Estimates for ideal, clean interfaces

Formula & Theory & Work of interfacial separation [J m⁻²] \\
\hline
tetragonal CrO$_{2}$(101) grown on orthorhombic Ni$_{3}$B(010) & ML-predicted r2SCAN+rVV10 & 3.4 \\